Properties predicted by machine learning for known or invented materials

Formula  Space group  System  Functional  Lattice thermal conductivity in 100 nm grains [W/(m K)]
WMg3N4  P-43m  300 K  ML-r²SCAN  20
BeKAs  P4/nmm  300 K  ML-r2SCAN+rVV10  5
PdSrTeO6  P312  300 K  ML-r²SCAN  7
AlInZnTeSe3  P1  300 K  ML-r2SCAN+rVV10  2.9